Rough figures, taken from calculations and perturbed at random

compound & space group & case & theory & remark & result \\
\hline
monoclinic HfO2 & - & lanthanum–sulfur defect pair (La_Hf–S_O) & approximate HSE06 & a level of La_Hf–S_O may be missing & (+1/−1) defect level below the bottom of the conduction band 3.98 eV \\
hexagonal GaN & P6_3mc & B_i migration, wurtzite, q=+3 & approximate r²SCAN & - & migration energy in the (0 0 1) plane 1 eV \\